Machine-learning estimates.

ML-r²SCAN run on tetragonal Sn3Zn4AuCa2 (P-4m2, #115), V_{Au}⁰ defect, Au-rich growth conditions finished: formation energy = 0.94 eV
ML-r²SCAN run on monoclinic BeAgAsS3 (Cc, #9), V_{S}⁰ defect, S-rich growth conditions finished: formation energy = 1.71 eV
ML-r²SCAN run on cubic Pd9Sn12Co2Ta2U9 (I-43d, #220), V_{Pd}⁰ defect, Pd-rich growth conditions finished: formation energy = 1.55 eV
ML-r²SCAN run on NiWO4 (P21/c), neutral O vacancy, O-rich finished: formation energy = 4.64 eV
ML-r²SCAN run on hexagonal Pd6Sc2B (P63mc, #186), V_{Sc}⁰ defect, Sc-rich growth conditions finished: formation energy = 3.43 eV
ML-r²SCAN run on trigonal ZrSc2N2 (P-3m1, #164), V_{N}⁰ defect, N-rich growth conditions finished: formation energy = 4.73 eV
ML-r²SCAN+rVV10 run on TiGeO3 (R-3), neutral O vacancy, O-rich finished: formation energy = 5.28 eV
ML-r²SCAN run on CmHf6N9 (R-3), neutral N vacancy, N-rich finished: formation energy = 4.37 eV
ML-r²SCAN run on Ga2V4S7 (P31c), neutral Ga vacancy, Ga-rich finished: formation energy = 0.61 eV
ML-r²SCAN run on Lu4Hf3O12 (R-3), neutral O vacancy, O-rich finished: formation energy = 6.66 eV
ML-r²SCAN+rVV10 run on cubic Rh2AuS4 (Fd-3m, #227), V_{Au}⁰ defect, Au-rich growth conditions finished: formation energy = 1.11 eV
ML-r²SCAN run on Ba17O16 (I4/m), neutral O vacancy, O-rich finished: formation energy = 6.04 eV